Estimates, from a fitted model

# ML-estimated atomic volume Ω [Å³]; ML-estimated bulk modulus [gigapascals]
cubic PdW3 [No. 223]: 15.51 308
Nd0.9Sm0.1: 33.9 33.0
H4CuSeO6: 10.10 31.7
Ca2Tl: 32.5 31.2
PrHg2: 24.8 62
O4STm: 12.59 93
FeRh2S4: 17.10 102
Tb0.1Nd0.9NiB5O10: 9.03 172